Estimates for ideal, clean interfaces

Formula, Functional, Remark, Work of separation [J/m^2]
Ag3AsS4(010) [Pmn2_1] covered by TlInS2(0001) [P6_3/mmc], ML-estimated r2SCAN+rVV10, -, 0.36
Ba2TiSi2O8(100) [P4bm] covered by Ti6O(0001) [P-31c], ML-estimated r2SCAN+rVV10, this method failed a lab check: work of separation, 1.91
Nb3Si2(100) [P4/mbm] covered by TaN(11-20) [P-6m2], ML-estimated r2SCAN+rVV10, -, 3.72
Th(111) [Fm-3m] covered by TaRu(101) [P4/mmm], ML-estimated r2SCAN+rVV10, -, 3.36
KLaO2(10-14) [R-3m] covered by Mo(110) [Im-3m], ML-estimated r2SCAN+rVV10, this method failed a lab check: work of separation, 0.96
Cmcm YGe3(010) on R-3c TeO3(01-12), ML-estimated r2SCAN+rVV10, this method failed a lab check: work of separation, 5.27
HfZrO4(001) [P-1] [baddeleyite (001)] covered by NbB2(11-20) [P6/mmm], ML-estimated r2SCAN+rVV10, this method failed a lab check: work of separation, 1.81
Al(100) [Fm-3m] covered by Fe3Al2Si4(001) [Cmcm], ML-estimated r2SCAN+rVV10, -, 2.95
Ba2TiO4(001) [P2_1/c] covered by W(111) [Im-3m], ML-estimated r2SCAN+rVV10, this method failed a lab check: work of separation, 1.34
I41md NbP(001) on P-3m1 MgAl2C2(10-11), ML-estimated r2SCAN+rVV10, this method failed a lab check: work of separation, 3.05
Im-3m Li(100) on Pnma TiSi(001), ML-estimated r2SCAN+rVV10, -, 1.79
CrBr3(0001) [R-3] covered by Nb4AlC3(0001) [P6_3/mmc], ML-estimated r2SCAN+rVV10, this method failed a lab check: work of separation, 0.74
V3Sb(100) [Pm-3n] covered by YbSi2(11-20) [P6/mmm], ML-estimated r2SCAN+rVV10, -, 2.73
Lu2WO6(101) [P2/c] covered by YAg(110) [Pm-3m], ML-estimated r2SCAN+rVV10, this method failed a lab check: work of separation, 2.04
ZrH2(101) [I4/mmm] covered by PtCoO2(11-20) [R-3m], ML-estimated r2SCAN+rVV10, -, 3.18
HfS2(0001) [P-3m1] covered by WB(001) [I4_1/amd], ML-estimated r2SCAN+rVV10, this method failed a lab check: work of separation, 0.64
I4/mcm RbN3(100) on P-3m1 MgI2(0001), ML-estimated r2SCAN+rVV10, -, 0.2
Bi2S3(100) [Pnma] covered by Cd(10-10) [P6_3/mmc], ML-estimated r2SCAN+rVV10, this method failed a lab check: work of separation, 0.55
CdTe(100) [F-43m] covered by RbCaF3(100) [Pm-3m], ML-estimated r2SCAN+rVV10, -, 0.51
ZrO2(111) [Fm-3m] covered by TaNi2(110) [I4/mmm], ML-estimated r2SCAN+rVV10, this method failed a lab check: work of separation, 1.68
Ir(110) [Fm-3m] covered by TaB2(10-11) [P6/mmm], ML-estimated r2SCAN+rVV10, -, 4.71
P63/mmc MnAs(10-10) on F-43m BAs(110), ML-estimated r2SCAN+rVV10, this method failed a lab check: work of separation, 1.21
SiO2(01-11) [P3_221] covered by InPO4(001) [Cmcm], ML-estimated r2SCAN+rVV10, -, 1.44
CaSe(100) [Fm-3m] covered by ErMg(100) [Pm-3m], ML-estimated r2SCAN+rVV10, this method failed a lab check: work of separation, 0.96
TaNi2(001) [I4/mmm] covered by PaIr3(100) [Pm-3m], ML-estimated r2SCAN+rVV10, -, 4.85
ZrRu(110) [Pm-3m] covered by FeAl6(001) [Cmcm], ML-estimated r2SCAN+rVV10, -, 3.54
Fm-3m Pt(100) on Pm-3m Ti3AlN(100), ML-estimated r2SCAN+rVV10, -, 5.49
BaNbO3(111) [Pm-3m] covered by VB(010) [Cmcm], ML-estimated r2SCAN+rVV10, -, 3.05
Fm-3m Ir(110) on P42/mnm Ti2N(210), ML-estimated r2SCAN+rVV10, -, 5.31
GaP(110) [F-43m] covered by Ta2AlC(0001) [P6_3/mmc], ML-estimated r2SCAN+rVV10, this method failed a lab check: work of separation, 3.39
CaSnO3(10-14) [R-3] covered by PtP2(110) [Pa-3], ML-estimated r2SCAN+rVV10, -, 1.48
HfGeTe4(010) [Cmc2_1] covered by GaN(110) [F-43m], ML-estimated r2SCAN+rVV10, -, 0.28